Machine-learning estimates, not calculations

ML-HSE06 gives Al on Ga's site next to C on Ga's site in zinc-blende GaAs (F-43m) a complex binding energy ((Al_Ga–C_Ga)^-1 formed from Al_Ga^0 + C_Ga^-1, positive = bound) of 0.11 eV. estimated HSE06 gives the O_i–Al_Hf pair in baddeleyite-type HfO2 a complex binding energy ((Al_Hf–O_i)^-1 formed from Al_Hf^-1 + O_i^0, positive = bound) of 0.63 eV. estimated HSE06 gives As on Si's site next to Sb on Si's site in 4H-SiC (P63mc) a complex binding energy ((As_Si–Sb_Si)^+2 formed from As_Si^+1 + Sb_Si^+1, positive = bound) of -0.46 eV. ML-predicted HSE06 predicts that Li on Ga's site next to W on Ga's site in beta-Ga2O3 (C2/m) has a complex binding energy ((Li_Ga–W_Ga)^0 formed from Li_Ga^-2 + W_Ga^+2, positive = bound) of 1.89 eV. ML-HSE06 gives the W_Ga–In_As pair in CuAu-I ordered In0.5Ga0.5As (P-4m2, No. 115) (an ordered alloy) a complex binding energy (Fermi level in the middle of the gap, positive = bound) of 1.4 eV. estimated HSE06 predicts that the O_i–Fe_Ge pair in Ge has a complex binding energy ((Fe_Ge–O_i)^0 formed from Fe_Ge^0 + O_i^0, positive = bound) of 0.42 eV. estimated HSE06 gives the C_i–P_Ge pair in zinc-blende Si0.5Ge0.5 (an ordered alloy) a complex binding energy ((P_Ge–C_i)^-1 formed from P_Ge^+1 + C_i^-2, positive = bound) of 1.4 eV. ML-estimated HSE06 gives the Cl_Te–Br_Te pair in CdTe a complex binding energy (neutral pair from neutral constituents, positive = bound) of 0.1 eV. estimated HSE06 predicts that the Mo_Y–Ca_Y pair in cubic Y2O3 has a complex binding energy ((Ca_Y–Mo_Y)^+1 formed from Ca_Y^-1 + Mo_Y^+2, positive = bound) of 0.69 eV. surrogate HSE06 gives the Fe_i–Ge_Si pair in α-quartz SiO2 (P3221, No. 154) a complex binding energy ((Ge_Si–Fe_i)^+1 formed from Ge_Si^0 + Fe_i^+1, positive = bound) of 0.13 eV. estimated HSE06 predicts that Zr on W's site next to interstitial Na in 2H-WS2 (P63/mmc) has a complex binding energy (neutral pair from neutral constituents, positive = bound) of 1.91 eV. ML-estimated HSE06 predicts that Li on Si's site next to Zr on Si's site in Si2N2O (Cmc21) has a complex binding energy (Fermi level at the conduction band minimum, positive = bound) of -1.15 eV.